# Output of a DFT surrogate for known or invented materials (not calculations)

When monoclinic BaBiO3(001) covered by trigonal Ti6O(0001) is calculated with ML-r2SCAN+rVV10 with HSE06 band edges (remark: this method failed a lab check), the n-type Schottky barrier height is -0.20 eV.
When the Y0.5Bi0.5InO3/Sr0.5Ca0.5HfO3 interface, strained to SrTiO3 (001) is calculated with an ML model of a dielectric-dependent hybrid + spin-orbit coupling (remark: this method failed a lab check), the valence band lineup (Y0.5Bi0.5InO3 measured from Sr0.5Ca0.5HfO3) is 1.36 eV.
When Pb(001) on TaN-ended Ta2N(10−11) (ε-Fe2N structure) is calculated with ML-r2SCAN+rVV10 (remark: this method failed a lab check), the work of separation W_sep is 1.33 J/m2.
When a-Si22.4Sr9.1Y6.5O58.9N3.1 is calculated with ML-HSE06 hybrid DFT (remark: a learned potential made the glass), the estimated band gap including tail states is 5.03 eV.
When Zr2Ni3 in Cmcm is calculated with ML-r2SCAN meta-GGA, the E_f is -0.42 eV per atom.
We ran ML-r2SCAN meta-GGA on a-Sn36.1Zr5.9O5.8N52.2 (remark: a learned potential made the glass) and found that its ε_s is 20.9.
When Zn2SrCu3O6 in P4/mmm is calculated with ML-HSE06 hybrid DFT, the estimated E_gap is 2.26 eV.
We ran ML-r2SCAN with HSE06 band edges on F vacancy in Mg3Al2F12 in Pnnm (remark: further charges may be stable) and found that its (0/−1) defect level above the top of the valence band is 8.19 eV.
When Cs vacancy in Cs3SbO3 in I-43m is calculated with ML-HSE06 hybrid DFT (remark: further charges may be stable), the (0/−1) defect level above the top of the valence band is 0.72 eV.
When amorphous Dy0.8Zr0.2O1.6 on Ge is calculated with ML-r2SCAN with hybrid band edges (remark: a learned potential made the glass; this method failed a lab check; 4f levels left out), the conduction-edge offset (barrier for electrons) is 2.54 eV.
When the Sr-Rh compound Sr3Rh2 in R-3, rhombohedral is calculated with ML-r2SCAN meta-GGA, the rigidity modulus is 15.5 GPa.
When the (100) surface plane of yttrium copper silicide (Y2Cu3Si) in P21/m, monoclinic is calculated with ML-r2SCAN meta-GGA, the CO adsorption energy (r2SCAN) is -1.86 eV.
We ran ML-r2SCAN+rVV10 with HSE06 band edges on the tetragonal Cu2CdGeSe4(103)/cubic BaF2(111) heterojunction and found that its valence band lineup (Cu2CdGeSe4 measured from BaF2) is 4.52 eV.
We ran ML-r2SCAN+rVV10 on a-Si27.7Zr8.3O48N16 (remark: a learned potential made the glass) and found that its E is 105 GPa.
When nitrogen at the sulfur position in wurtz-stannite CdCu2SiS4 is calculated with ML-HSE06 hybrid DFT (remark: further charges may be stable), the (0/−1) defect level above the top of the valence band is 0.65 eV.
We ran ML-r2SCAN+rVV10 with HSE06 band edges on the orthorhombic BaSiN2(010)/trigonal CaMg2N2(0001) heterojunction and found that its valence band lineup (BaSiN2 measured from CaMg2N2) is -0.33 eV.
We ran ML-r2SCAN meta-GGA on the (0001) surface plane of cesium strontium yttrium arsenide (CsSr4YAs4) in P63/mmc, hexagonal and found that its valence band maximum below the vacuum level is 1.57 eV.
We ran ML-HSE06 hybrid DFT on potassium magnesium manganese fluoride (K2Mg3Mn2F14) in Cccm, orthorhombic and found that its estimated E_gap is 3.92 eV.
We ran an ML model of a learned potential on amorphous Si72Y20Ta8 oxide and found that its ρ is 3.19 g/cm³.
When the (302) surface plane of sodium hafnium nitride (NaHf2N3) in Cmcm, orthorhombic (from the bulk band edges) is calculated with ML-HSE06 hybrid DFT, the valence band maximum below the vacuum level is 4.38 eV.
When a-Si25.3Mg6.9B3.8Zr2.3O49.3N12.3 is calculated with ML-r2SCAN with HSE06's shift (remark: a learned potential made the glass; this method failed a lab check), the estimated optical gap E_opt from Tauc extrapolation is 4.91 eV.
We ran ML-r2SCAN meta-GGA on PdLiIO6 in P-31c, trigonal and found that its estimated E_gap is 2.13 eV.
We ran ML-r2SCAN+rVV10 on amorphous indium-germanium-antimony-selenium (14 at.% In, 29 at.% Ge, 13 at.% Sb and 44 at.% Se) (remark: a learned potential made the glass) and found that its formation energy E_f is -0.19 eV per atom.
When La3Co4Sn13 in Pm-3n is calculated with ML-r2SCAN meta-GGA, the bulk modulus is 80 GPa.
When W(111)/single-layer InSe is calculated with ML-r2SCAN+rVV10 with HSE06 band edges (remark: this method failed a lab check), the n-type Schottky barrier height is 1.03 eV.
We ran ML-r2SCAN+rVV10 on 1T-TaS2/single-layer SnS2 and found that its work of adhesion W_adh for rigid separation is 0.23 J/m2.
We ran ML-HSE06 + spin-orbit coupling on the GaAs0.75Sb0.25/AlAs0.625P0.375 interface, strained to In0.375Al0.625As (001) (remark: this method failed a lab check) and found that its valence band lineup (GaAs0.75Sb0.25 measured from AlAs0.625P0.375) is 0.82 eV.
When Sc2Te24Pd3 in R-3, rhombohedral is calculated with ML-r2SCAN+D4, the bulk modulus is 31.1 GPa.
When the (0001) surface of SiSrTeO6 in P-31c (from the bulk band edges) is calculated with ML-HSE06 hybrid DFT, the valence band maximum below the vacuum level is 5.16 eV.
We ran ML-DD-RSH-CAM on lanthanum at the calcium position in Zn3Ca3Te2O12 garnet (remark: further charges may be stable) and found that its (+1/0) defect level above the top of the valence band is 5.73 eV.
We ran ML-r2SCAN+rVV10 on TlYS2 in R-3m and found that its E_f is -1.75 eV per atom.
We ran ML-HSE06 hybrid DFT on Cr on As's site in Cs2Li4MgSbAs3 in P-1 (remark: further charges may be stable) and found that its (+1/0) defect level above the top of the valence band is 0.24 eV.